Estimated by a model fitted to DFT

Q: What does estimated hybrid DFT (HSE06) give for hafnium on the gallium site complexed with titanium on the gallium site in zinc-blende gallium phosphide?
A: The binding energy (positive if they attract) (Hf_Ga(+1) + Ti_Ga(-1) → Hf_Ga–Ti_Ga(0)) is 0.52 eV.

Q: What does ML-estimated hybrid DFT (HSE06) give for iron on the gallium site complexed with titanium on the gallium site in beta-gallium(III) oxide?
A: The binding energy (positive if they attract) (Fe_Ga(0) + Ti_Ga(0) → Fe_Ga–Ti_Ga(0)) is 0.29 eV.

Task: estimate the ML-hybrid DFT (HSE06) result for beryllium on the hafnium site complexed with lithium on the hafnium site in m-hafnia.
Answer: binding energy (positive if they attract) (Be_Hf(0) + Li_Hf(-1) → Be_Hf–Li_Hf(-1)) 1.67 eV

Task: estimate the estimated hybrid DFT (HSE06) result for gallium on the zinc site complexed with copper at an interstitial site in wurtzite zinc oxide.
Answer: binding energy (positive if they attract) (Ga_Zn(+1) + Cu_i(+2) → Ga_Zn–Cu_i(+3)) -1.12 eV